Machine-learning estimates, not calculations

ML-predicted r²SCAN run on 4H-silicon carbide, diffusion of carbon-site nitrogen via carbon vacancies, q=-2 finished: migration barrier = 3.74 eV